# Properties predicted by machine learning for materials that may not exist

crystal & theory & remark & W_sep [J m-2] \\
\hline
film of Fm-3m BaSe (100) on I-42d SiO2 (001) & ML-r2SCAN+rVV10 & this method failed a lab check & 1.43 \\
P63/mmc WS2(0001) on Fd-3m Si(110), fit 3 & ML-r2SCAN+rVV10 & this method failed a lab check & 0.28 \\
film of Fm-3m K2PtCl6 (100) on F-43m SiC (100) & ML-r2SCAN+rVV10 & this method failed a lab check & 0.86 \\
I4/mmm MoSi2(110) on F-43m BeSe(110) & ML-r2SCAN+rVV10 & this method failed a lab check & 0.81 \\